| formula | symmetry | method | plasma frequency ω_p [eV] |
|---|---|---|---|
| NiIr2O6 | P321 | ML-r2SCAN+U | 1.43 |
| Zr6ORh2 | C2/m | ML-DFT (r2SCAN) | 3.10 |
| Sr2Ag3Ge | Pmm2 | ML-DFT (r2SCAN) | 3.89 |
| NbNiCuIn | F-43m | ML-DFT (r2SCAN) | 4.17 |
| Hf2CuCo | Fm-3m | ML-DFT (r2SCAN) | 3.80 |
| Au7GaPd4 | P-3m1 | ML-DFT (r2SCAN) | 6.09 |
| Fr2NaCdF6 | Fm-3m | ML-DFT (r2SCAN) | 0.81 |
| Ni2MnPt3 | P4/mmm | ML-DFT (r2SCAN) | 5.74 |
| Ag3Fe2Rh | P4/mmm | ML-DFT (r2SCAN) | 5.52 |
| LaCu3Al2 | Cmcm | ML-DFT (r2SCAN) | 3.39 |
| Fr2CrBr4 | I4/mmm | ML-r2SCAN+U+rVV10 | 1.31 |
| La2HfZn6InAg4 | Fm-3m | ML-DFT (r2SCAN) | 3.45 |
| CrNi5As | P4/mmm | ML-DFT (r2SCAN) | 2.97 |
| ErRhPdGa | I-4m2 | ML-DFT (r2SCAN) | 4.98 |
| ZrTaSn | I4/mmm | ML-DFT (r2SCAN) | 3.67 |
| Y12Co6Cu | Im-3 | ML-DFT (r2SCAN) | 1.51 |